Surrogate-model predictions

According to surrogate r²SCAN+rVV10, Ta3B2(110)/bcc W(110) has an interfacial work of separation of 7.18 J/m^2.
According to surrogate r²SCAN+rVV10, AgMg(110) on ZnWO4(010) (wolframite structure) (remark: this method failed a lab check: a work of adhesion's change between two substrates) has an interfacial work of separation of 1.02 J/m^2.
At the surrogate r²SCAN+rVV10 level, Zr3AlN(021)/cubic ZrO2(110) (remark: this method failed a lab check: work of separation) shows an interfacial work of separation of 2.73 J/m^2.
According to surrogate r²SCAN+rVV10, Pnma SrGd2O4(001) on Fd-3m Lu2Sn2O7(110) has an interfacial work of separation of 1.64 J/m^2.
According to surrogate r²SCAN+rVV10, Rh(111)/RuAs2(010) (remark: this method failed a lab check: work of separation) has an interfacial work of separation of 3.14 J/m^2.
At the surrogate r²SCAN+rVV10 level, Au(111)/SrMoO4(112) (remark: this method failed a lab check: a work of adhesion's change between two substrates) shows an interfacial work of separation of 0.53 J/m^2.
According to surrogate r²SCAN+rVV10, Pt(111)/OsO2(101) (remark: this method has passed no lab check, and failed one on pairs that react) has an interfacial work of separation of 2.15 J/m^2.
At the surrogate r²SCAN+rVV10 level, Cmcm YGe3(021) on F-43m BeTe(110) (remark: this method failed a lab check: work of separation) shows an interfacial work of separation of 0.84 J/m^2.
At the surrogate r²SCAN+rVV10 level, Cmcm Pd3S(001) on R-3m PdCoO2(0001) shows an interfacial work of separation of 3.4 J/m^2.
According to surrogate r²SCAN+rVV10, P63/mmc AuSn(10-10) on I4/mmm Sr2TiO4(110) (remark: this method failed a lab check: work of separation) has an interfacial work of separation of 0.6 J/m^2.
According to surrogate r²SCAN+rVV10, RuAl(110)/O-terminated PtCoO2(01−11) (remark: this method has passed no lab check, and failed one on pairs that react) has an interfacial work of separation of 2.93 J/m^2.
At the surrogate r²SCAN+rVV10 level, Fm-3m VH2(111) on R-3m B6O(10-11) (remark: this method failed a lab check: work of separation) shows an interfacial work of separation of 2.83 J/m^2.